Machine-learning estimates, not calculations

[ML-estimated hybrid DFT (HSE06)] cubic diamond (C), defect pair of a C self-interstitial and substitutional O: binding energy Eb (neutral pair from neutral constituents, energy cost of separating the pair) = 5.34 eV
[surrogate hybrid DFT (HSE06)] β-Ga2O3 in C2/m, interstitial Ni next to interstitial Ni: binding energy Eb ((Ni_i–Ni_i)[0] from Ni_i[0] + Ni_i[0], energy cost of separating the pair) = 0.36 eV
[ML-predicted DFT (r2SCAN)] Al2O3 in R-3c, Sr migration by the vacancy mechanism, corundum, on Al's site, paired with a vacancy of Al, charge -4: migration barrier = 2.68 eV
[ML-estimated DFT (r2SCAN)] SiC in F-43m, migration of the N interstitial, 3C, q=-1: migration barrier = 2.32 eV
[surrogate DFT (r2SCAN)] Sc2O3 (scandium oxide) in Ia-3, migration of the Ca interstitial, bixbyite, q=+2: migration barrier = 1.72 eV
[ML-hybrid DFT (HSE06)] BN in F-43m, Ti on B's site next to interstitial K (remark: shallow levels aren't counted): (+2/+1) level relative to the valence band maximum = 2.87 eV
[ML-predicted hybrid DFT (HSE06)] α-quartz GeO2 in P3_121, defect pair of the Fe interstitial and the Be interstitial (remark: shallow levels aren't counted): (+3/+2) level relative to the valence band maximum = 2.26 eV
[surrogate hybrid DFT (HSE06)] AlAs (aluminum arsenide), defect pair of the Na interstitial and substitutional P on the Al site (remark: shallow levels aren't counted): (+1/0) level relative to the valence band maximum = 2.01 eV
[estimated hybrid DFT (HSE06)] monoclinic ZrO2 in P2_1/c, defect pair of substitutional W on the Zr site and substitutional Ta on the Zr site: binding energy Eb ((Ta_Zr–W_Zr)[+2] from Ta_Zr[+1] + W_Zr[+1], energy cost of separating the pair) = -0.08 eV
[ML-predicted DFT (r2SCAN)] Ge in Fd-3m, Sb migration by the vacancy mechanism, diamond-cubic, on Ge's site, paired with a vacancy of Ge, charge -1: migration barrier = 1.01 eV
[ML-hybrid DFT (HSE06)] baddeleyite-type HfO2, defect pair of the H interstitial and a Hf-on-O antisite (remark: shallow levels aren't counted): (+5/+3) level relative to the valence band maximum = 2.64 eV
[surrogate hybrid DFT (HSE06)] GaN (gallium nitride), defect pair of a missing Ga atom and substitutional Ni on the Ga site (remark: shallow levels aren't counted): (0/−1) level relative to the valence band maximum = 1.43 eV